Near room temperature, the ML-estimated band gap of SnH₅CI₂.₈Br₀.₂N₂ is 1.5 electron-volts.
Ba3ScCrO6 features an ML-estimated optical dielectric constant of 4.80.
Nominal ML-estimated band gap of K2CdSnS4: 3.6 electron-volts
Among its properties, Au1 S2 [Fm3̄m, No. 225] has an ML-estimated Debye temperature θ_D of 210 kelvin.
Typical ML-estimated melting point of Mn13 Sc57: 1086 K
We take the ML-estimated refractive index n of Na2CuS2O8 to be 1.6.
Fe1 Hf1 is described by an ML-estimated thermal conductivity λ of 51 W/(m K).
In contrast, Cd₄MnTe₀.₂Se₄.₈ has an ML-estimated coefficient of thermal conductivity of 5.7 W m⁻¹ K⁻¹.
Br6 La1 Na3 possesses an ML-estimated shear wave velocity of 1.75 km/s.
The ML-estimated highest zone-center phonon frequency of Fe1 K1 P1 is on the order of 382 wavenumbers.
NiAg(PS3)2 (P2/c) shows an ML-estimated bandgap of around 1.45 electronvolts.
Actually the ML-estimated thermal conductivity k of Cr1 S2 Sr1 is 4.21 W m⁻¹ K⁻¹.